Estimates, from a fitted model

So the ML-estimated thermal conductivity of ZrSbPt is 6.1 W/(m K).
ML-estimated rigidity modulus [Pr0.1Zr0.9Ni] = 44 gigapascals